{"formula": "AlAs0.75P0.125Sb0.125/ZnxMg1−xSe (x = 0.5) interface, (001) orientation, at the in-plane lattice constant of GaSb", "xc": "ML-HSE06 with spin–orbit coupling", "remark": "this method failed a lab check", "barrier height for holes going from AlAs0.75P0.125Sb0.125 to Zn0.5Mg0.5Se [eV]": 1.10}
{"formula": "GaN/AlAs on AlN(0001)", "xc": "ML-HSE06 with spin–orbit coupling", "remark": "this method failed a lab check", "barrier height for holes going from GaN to AlAs [eV]": -0.46}